Estimates for ideal, clean interfaces

{"formula": "Pm-3m ScRh3(111) on P63/mmc Mo2GaC(0001)", "xc": "ML-r²SCAN+rVV10", "work of interfacial separation [J m⁻²]": 5.05}
{"formula": "Fm-3m TaC(100) on P42/mnm MnO2(101)", "xc": "ML-r²SCAN+rVV10", "remark": "this method failed a lab check: work of separation", "work of interfacial separation [J m⁻²]": 2.28}